Q: What does ML-r²SCAN give for CoRhPd2 (space group P4/mmm)?
A: The maximum on-site magnetic moment is 2.34 Bohr magnetons.

Task: estimate the ML-r²SCAN result for TiV2Au (space group P42/mmc).
Answer: √⟨v_F²⟩ 1.78 ×10⁵ m/s